Learned estimates of DFT results for possibly hypothetical materials

formula  space group  theory  result
Sn4GeTe6  Cc, no. 9  ML-HSE06  predicted least direct gap with spin-orbit coupling 0.62 eV
C6H13SrO4  P2/c, no. 13  ML-r2SCAN+rVV10  elastic constant (C33) 37 GPa
MgCr3O(PO4)3  P21/m, no. 11  ML-r2SCAN+U  distance to the next conduction band of its spin 0.06 eV
FeLaS2  C2/m, no. 12  ML-r2SCAN  hole polaron mass 3.10 m_e
La3Al2Se7  P3, no. 143  ML-r2SCAN+rVV10 shifted to the HSE06 gap  refractive index at long wavelengths 2.67
GeRuPd5  P4/mmm, no. 123  ML-r2SCAN  highest plasma frequency 4.27 eV
Ba2TaFeCu2O10  C2/c, no. 15  ML-r2SCAN+U  largest atomic moment 3.54 μB
SrZnNiF6  P42nm, no. 102  ML-r2SCAN+U and HSE06  largest longitudinal d 1.2 pC/N